Machine-learning estimates, not calculations

InP in F-43m, Hf atom at an interstitial site with charge +1, zinc-blende | surrogate r2SCAN | migration barrier: 1.47 eV
Hf0.5Zr0.5O2 in hafnia's polar orthorhombic form, with Hf and Zr in alternate (001) planes, extra, interstitial Li atom beside a S atom occupying an O site | ML-HSE06 | binding energy (positive if they attract) (S_O(+6) + Li_i(+1) → S_O–Li_i(+7)): -0.62 eV
zinc-blende GaAs, vacancy on the As sublattice next to a single As atom replacing Ga | ML-estimated HSE06 (remark: shallow levels aren't counted) | transition level above valence band (+2/+1): 0.16 eV
bixbyite Y2O3, Se_O–V_O pair in the 0 charge state | estimated HSE06 | migration barrier: 2.64 eV